A fitted model's guesses (not simulated directly):

Compound  Functional  Unrelaxed work of separation [J/m²]
single-layer SnO/graphite interface  ML-r2SCAN+rVV10  0.2
monolayer InSe on Bi(01-12)  ML-r2SCAN+rVV10  0.3
single-layer ZrNCl/Os(0001) interface  ML-r2SCAN+rVV10  0.4
single-layer ZrS2/Hf(0001) interface  ML-r2SCAN+rVV10  3.2